Q: What does ML-DFT (r2SCAN) give for Ga8C3N4 (R-3m)?
A: The ρ × λ (best axis) is 42.7 ×10⁻¹⁶ Ω m².